# ML estimates for real and hypothetical materials

With ML-HSE06 hybrid DFT, we obtain for Ag$_{2}$BiLaTe$_{4}$ (No. 10) an ε$_{∞}$ of 15.2.

Calculations on amorphous Al57Ba43 oxide with ML-r2SCAN meta-GGA (remark: a learned potential made the glass) yield a total dielectric constant (electronic + ionic) of 11.7.

With ML-r²SCAN+rVV10, we obtain for the Hf (0001)/ML phosphorene junction a rigid work of separation of 5.05 J m-2.

Calculations on Cs$_{2}$RbZrOCl$_{5}$ (No. 1) with ML-r2SCAN meta-GGA yield a conduction-band effective mass of 7.4 m0.

With ML-r2SCAN meta-GGA, we obtain for Sc$_{4}$RuMn$_{3}$ (No. 47) an estimated band gap of 0.00 eV.

Calculations on a dilute Sn solute in bcc Co with ML-r2SCAN meta-GGA yield an E$_{sol}$ relative to the pure solute element of 0.68 eV.

Calculations on Ni$_{2}$B/Ge (001) with ML-r²SCAN with HSE06 band edges (remark: this method failed a lab check) yield an n-type barrier height of 0.59 eV.

With ML-r2SCAN meta-GGA, we obtain for Co$_{3}$InC (No. 221) a G of 107 GPa.